However they are worded, all statements below give machine-learned estimates of the named method's results, not calculations or measurements. Some random noise has been added.

Estimated work of separation after relaxation for the interface between Ru(0001) and GeO<sub>2</sub>(0001) (quartz structure) containing 3/4 ML of B (remark: this method failed a lab check: a work of adhesion's change between two substrates) (estimated r2SCAN+rVV10): 1.4 J/m^2.
Density functional theory with estimated DFT (r2SCAN) puts the relaxed adhesion energy (work per area to split the interface, minimized over which surface keeps the impurity) for an interface holding a sheet density of 5.2e14 O atoms per cm² between Cu(111) and Sc-terminated ScB<sub>2</sub>(0001) (aluminium diboride structure) (remark: not checked against measurements) at 1.3 J/m^2.
We report the estimated DFT (r2SCAN) relaxed separation work (lower of the values for leaving the impurity on the film or on the substrate) for AlF<sub>3</sub>(01-12) (rhombohedral trifluoride structure) covered first with 3.1e14 Ti atoms per square centimetre and then with Pb(111) (remark: not checked against measurements) as about 0.28 J/m^2.
If you need the relaxed work of separation for La(001) in contact with YF<sub>3</sub>(010) (β-YF3 structure) across an interface containing C impurities at 1.2e15 cm⁻² (remark: not checked against measurements), estimated DFT (r2SCAN) gives 0.84 J/m^2.
For the relaxed work of separation (impurity left on the energetically preferred surface) for the interface between Ir(111) and MoB<sub>2</sub>(01-12) (rhombohedral MoB<sub>2</sub> structure) containing C at a coverage of 0.57 ML (remark: this method has passed no lab check, and failed one on pairs that react), the estimated r2SCAN+rVV10 value is about 4.4 J/m^2.
For In(101) in contact with VN(001) (rock salt structure) across an interface containing Al at a coverage of 0.43 ML (remark: this method has passed no lab check, and failed one on pairs that react), the relaxed work of separation (impurity left on the energetically preferred surface) at the estimated r2SCAN+rVV10 level of theory is about 1.54 J/m^2.
Estimated relaxed work of separation (cost per unit area of detaching the film, with the impurity on the more favourable face) for Pt(001) in contact with SiO<sub>2</sub>(101) (α-cristobalite structure) across an interface containing 5.7 atoms of Cl per square nanometre (remark: not checked against measurements) (estimated DFT (r2SCAN)): about 0.06 J/m^2.
When the Mo(110)/C-terminated W<sub>2</sub>C(110) (ζ-Fe2N structure) boundary decorated with O at 0.25 monolayer coverage (remark: not checked against measurements) is treated with estimated DFT (r2SCAN), the work of separation (relaxed, with the impurity staying on whichever surface gives the lower energy) is about 2.3 J/m^2.
For the relaxed interfacial work of separation for a layer of Pd(111) on a substrate of MgAl<sub>2</sub>O<sub>4</sub>(001) (spinel structure) with 0.33 ML of S sandwiched between them (remark: this method failed a lab check: a work of adhesion's change between two substrates), the estimated r2SCAN+rVV10 value is 0.4 J/m^2.
Modelling the Sn(100)/HfGeO<sub>4</sub>(001) (scheelite structure) interface after the addition of 10.6 atoms of Cl per square nanometre (remark: not checked against measurements) with estimated DFT (r2SCAN), one finds that the relaxed work of separation (impurity left on the energetically preferred surface) is about 0.1 J/m^2.
Note that the estimated DFT (r2SCAN) film-substrate work of separation (including relaxation, with the impurity remaining on the surface where it is more stable) for Ti-terminated TiB<sub>2</sub>(0001) (aluminium diboride structure) covered first with N at an areal density of 7.9 nm^-2 and then with Bi(0001) (remark: not checked against measurements) is 0.5 J/m^2.
Here the work of separation for TaSi<sub>2</sub>(11-21) (C40 structure) covered first with N at a dose of 6.1e14 cm^-2 and then with Au(111) (remark: not checked against measurements) is given by estimated DFT (r2SCAN) as 1.45 J/m^2.
